# A fitted model's guesses for known or invented materials (not calculations)

compound	symmetry	case	theory	remark	(+1/0) charge transition level above the VBM [eV]
Sr3GaN3	Pnma	interstitial Li	ML-r²SCAN with HSE06 band edges	further charges may be stable	1.93